| compound | functional | interfacial energy [J/m2] |
|---|---|---|
| YSn3/3C-SiC(110) | ML-r2SCAN | 1.81 |
| WIr/InAlAs2(001) | ML-r2SCAN | 1.26 |
| Ti2Ga on 3C-SiC(110) | ML-r2SCAN | 1.44 |
| Sc2Pt/CdSe(000-1) | ML-r2SCAN | -1.10 |
| Sc3CoC4/c-BN(001) | ML-r2SCAN | 2.41 |
| ScNi/AlGaN2(000-1) | ML-r2SCAN | -0.55 |
| NbB/InGaP2(001) | ML-r2SCAN | 1.04 |
| YIr2 on Cd2SeTe(110) | ML-r2SCAN | 0.30 |
| ErZn12/Ge(110) | ML-r2SCAN | 0.76 |
| Ni3Sn4/ZnTe(110) | ML-r2SCAN | 0.91 |
| ScNi2Ga/GaN(000-1) | ML-r2SCAN | 0.35 |
| TaSi2/ZnS(001) | ML-r2SCAN | 1.51 |
| LaIr2/H-terminated diamond(111) | ML-r2SCAN | 0.39 |
| Hf/4H-SiC(000-1) | ML-r2SCAN | -0.47 |
| Mg2Er/Ge(111) | ML-r2SCAN | -0.97 |
| Hf2Ga on InAlP2(001) | ML-r2SCAN | -0.23 |
| Ta2Se/InGaP2(001) | ML-r2SCAN | 0.12 |
| VAu2 on ZnO(000-1) | ML-r2SCAN | 0.08 |
| ErAu2 on ZnSe(001) | ML-r2SCAN | -0.24 |
| Co/AlSb(110) | ML-r2SCAN | 1.56 |
| RhSn/CdSe(000-1) | ML-r2SCAN | 0.85 |
| V5Si3 on GaN(10-10) | ML-r2SCAN | 2.18 |
| GdSi/CdSe(000-1) | ML-r2SCAN | -1.15 |
| Sc3In/Si(110), with segregated Zn | ML-r2SCAN | -0.66 |